| compound | space group | system | method | remark | transition level above valence band (+1/0) [eV] |
|---|---|---|---|---|---|
| Ca$_2$Hf$_7$O$_{16}$ (calcium hafnium oxide) | No. 163 | Nb atom occupying a Hf lattice site | ML-HSE06 hybrid DFT | further charges may be stable | 3.89 |